Surrogate-model predictions

When a pair made of arsenic replacing nitrogen and fluorine replacing nitrogen in BN (boron nitride) in #216 is calculated with ML-estimated hybrid DFT (HSE06) (remark: shallow levels aren't counted), the (+1/+2) thermodynamic transition level above the valence band edge is 3.17 eV.
When a pair made of nitrogen replacing oxygen and sodium in an interstitial position in α-beryllium oxide is calculated with ML-estimated hybrid DFT (HSE06) (remark: shallow levels aren't counted), the (+1/+2) thermodynamic transition level above the valence band edge is 0.38 eV.
When a pair made of beryllium replacing silicon and hafnium replacing silicon in low quartz (silica) is calculated with ML-hybrid DFT (HSE06) (remark: shallow levels aren't counted), the (−2/−1) thermodynamic transition level above the valence band edge is 3.35 eV.
When a pair made of scandium replacing germanium and selenium replacing oxygen in quartz-type germanium dioxide is calculated with estimated hybrid DFT (HSE06) (remark: shallow levels aren't counted), the (−1/0) thermodynamic transition level above the valence band edge is 3.03 eV.
We ran estimated hybrid DFT (HSE06) on a pair made of silicon replacing calcium and nitrogen in an interstitial position in CaF₂ (calcium fluoride) in #225 (remark: shallow levels aren't counted) and found that its (+1/+3) thermodynamic transition level above the valence band edge is 2.79 eV.
We ran ML-hybrid DFT (HSE06) on a pair made of iron replacing hafnium and nitrogen replacing oxygen in ferroelectric orthorhombic hafnium oxide (remark: shallow levels aren't counted) and found that its (−2/−1) thermodynamic transition level above the valence band edge is 2.49 eV.
We ran surrogate hybrid DFT (HSE06) on a pair made of indium replacing lanthanum and hydrogen in an interstitial position in rhombohedral lanthanum aluminate (remark: shallow levels aren't counted) and found that its (−1/+1) thermodynamic transition level above the valence band edge is 4.28 eV.
When Li on Ti's site next to Zr on Ti's site in anatase TiO2 in I41/amd is calculated with surrogate hybrid DFT (HSE06) (remark: shallow levels aren't counted), the (−1/0) thermodynamic transition level above the valence band edge is 1.31 eV.
We ran ML-hybrid DFT (HSE06) on a pair made of cadmium replacing aluminum and tin replacing aluminum in alpha-alumina in #167 (remark: shallow levels aren't counted) and found that its (0/+1) thermodynamic transition level above the valence band edge is 0.56 eV.
We ran estimated hybrid DFT (HSE06) on a pair made of sulfur replacing oxygen and sulfur replacing oxygen in bixbyite indium oxide (remark: shallow levels aren't counted) and found that its (+2/+4) thermodynamic transition level above the valence band edge is 0.92 eV.
We ran estimated hybrid DFT (HSE06) on Cl on Si's site next to Si on C's site in 4H-SiC in P63mc (remark: shallow levels aren't counted) and found that its (−1/0) thermodynamic transition level above the valence band edge is 2.52 eV.
When a pair made of selenium replacing oxygen and zirconium replacing tin in rutile tin dioxide is calculated with ML-hybrid DFT (HSE06) (remark: shallow levels aren't counted), the (0/+2) thermodynamic transition level above the valence band edge is 1.17 eV.
When a pair made of molybdenum replacing hafnium and strontium replacing hafnium in zircon-type hafnium silicate is calculated with estimated hybrid DFT (HSE06) (remark: shallow levels aren't counted), the (−3/−2) thermodynamic transition level above the valence band edge is 5.72 eV.
We ran estimated hybrid DFT (HSE06) on a pair made of carbon replacing sulfur and selenium replacing sulfur in tungstenite (tungsten disulfide) in #194 (remark: shallow levels aren't counted) and found that its (−1/0) thermodynamic transition level above the valence band edge is 0.57 eV.
When a pair made of lanthanum replacing gallium and an oxygen vacancy in InGaZnO₄ (IGZO) in #10 (ordered mixed crystal) is calculated with estimated hybrid DFT (HSE06) (remark: shallow levels aren't counted), the (0/+2) thermodynamic transition level above the valence band edge is 2.65 eV.
We ran surrogate hybrid DFT (HSE06) on a pair made of magnesium replacing copper and niobium replacing copper in Cu₂O (cuprous oxide) in #224 (remark: shallow levels aren't counted) and found that its (+1/+2) thermodynamic transition level above the valence band edge is 0.74 eV.